Machine-learning estimates, not calculations

o-hafnium oxide (No. 29), barium–tungsten complex (Ba(Hf)–W(Hf)) by estimated HSE → E_bind for neutral pair from neutral constituents (> 0 is attractive) 4.68 eV